# A fitted model's guesses (not simulated directly)

| Crystal | Space group | System | Theory | Remark | Result |
|---|---|---|---|---|---|
| LiRu9 | P-3m1 | - | ML-DFT (r2SCAN) | - | free-carrier plasma frequency 5.74 eV |
| B<sub>4</sub>Ga<sub>3</sub>LuO<sub>12</sub> | R32 | - | ML-r2SCAN+rVV10 | - | estimated VBM–CBM gap 5.52 eV |
| Al<sub>8</sub>Mn<sub>5</sub> | I-43m | - | ML-DFT (r2SCAN) | - | formation energy per atom -0.19 eV/atom |
| As<sub>5</sub>CsSi<sub>3</sub>Zn | P222<sub>1</sub> | - | ML-HSE06+D3 | - | estimated VBM–CBM gap 1.30 eV |
| Ga<sub>5</sub>S<sub>21</sub>Y<sub>9</sub> | P6<sub>3</sub> | - | ML-DFT (r2SCAN) | - | static dielectric constant ε<sub>0</sub> 17.0 |
| cubic TbNiSb(100)/cubic BaF<sub>2</sub>(111) stack | - | - | ML-r2SCAN+rVV10 | this method failed a lab check | ideal work of separation 0.87 J/m2 |
| Cd<sub>3</sub>HgTe<sub>4</sub> | P-4m2 | La<sub>Hg</sub>, in the growth limit that most favours this defect | ML-r2SCAN+rVV10 with HSE06 band edges | further charges may be stable | defect formation energy at mid-gap 1.37 eV |
| amorphous Co40Fe31B18Si11 | - | - | ML-DFT (r2SCAN) | a learned potential made the glass | density (d) 7.47 g/cm^3 |
| amorphous Y<sub>19.7</sub>Si<sub>18.9</sub>O<sub>49.1</sub>N<sub>12.3</sub> | - | - | ML-DFT (r2SCAN) | a learned potential made the glass | estimated E<sub>gap</sub> (incl. tail states) 3.70 eV |
| YIr<sub>2</sub> contact to AlN(10-10) | - | - | ML-DFT (r2SCAN) | - | energy per unit interface area 1.91 J/m2 |
| VN contact to H-terminated diamond(110) | - | - | ML-DFT (r2SCAN) | - | energy per unit interface area 0.56 J/m2 |
| C<sub>12</sub>H<sub>10</sub>Li<sub>2</sub>O<sub>6</sub> | C2/c | N<sub>O</sub> | ML-r2SCAN with HSE06 band edges | further charges may be stable | trap level E<sub>t</sub> − E<sub>v</sub> (0/-1) 2.00 eV |